Estimates for ideal, clean interfaces

Within ML-predicted r2SCAN+rVV10, CuPd(110) on TiN(001) (rock salt structure) (remark: this method has passed no lab check, and failed one on pairs that react) is found to have an interface separation energy of 2.2 J m-2.
the tetragonal Pd4S(001)/C15 ZrW2(110) interface was studied in ML-predicted r2SCAN+rVV10, where its work of separation per unit area equals 5.4 J m-2.
the orthorhombic Ti3B4(001)/hexagonal Pt2Si3(0001) interface was studied in ML-predicted r2SCAN+rVV10, where its work of separation per unit area equals 3.7 J m-2.
Within ML-predicted r2SCAN+rVV10, the C40 TaGe2(0001)/tetragonal Ba4As2O(101) interface (remark: this method failed a lab check: work of separation) is found to have a work of separation per unit area of 1.2 J m-2.